# A fitted model's guesses for real and hypothetical materials (not simulated directly)

With ML-r2SCAN meta-GGA, we obtain for Ca<sub>3</sub>MgIn (space group I4/m) a ħω_p of 2.96 eV.